Surrogate-model predictions for possibly hypothetical materials.

Al₄C₄Si [Pmmn], at 300 K
functional: ML-r²SCAN
isotopically pure κph: 25.3 W/m-K